Approximate values from a learned model for possibly hypothetical materials (not first-principles results).

| crystal | space group | case | method | remark | result |
|---|---|---|---|---|---|
| Ca2InGaTe5 | Cmc2_1 | (100) facet | ML-RPBE | - | energy of oxygen adsorption with the revised Perdew–Burke–Ernzerhof (RPBE) functional 0.73 eV |
| MgZnSe2 | I-42m | - | ML-r2SCAN+rVV10 | - | K_0 58 GPa |
| Fd-3m YPt2(111) on R-3c Al2O3(01-12), fit 2 | - | - | ML-r2SCAN+rVV10 | this method failed a lab check | W_sep 1.94 J m⁻² |
| a-Ga-Ti-O (cation ratio Ga:Ti = 61:39) | - | - | ML-r²SCAN | a learned potential made the glass | DC dielectric constant 16.5 |
| CsNiUS3 | Cmcm | (150) surface | ML-r2SCAN+rVV10 | - | work function φ 3.52 eV |
| amorphous Dy0.7B0.3O1.5 on a GaN substrate | - | - | ML-r2SCAN with hybrid band edges | a learned potential made the glass; this method failed a lab check; 4f levels left out | conduction band discontinuity ΔE_c (positive if higher in Dy0.7B0.3O1.5) 2.12 eV |
| interface between RuAl(110) and rutile-type ZnF2(100) | - | - | ML-r2SCAN+rVV10 | this method failed a lab check | W_sep 0.96 J m⁻² |
| P solute in Ti at 650 K | - | - | ML-r²SCAN | - | intergranular segregation free energy -0.67 eV |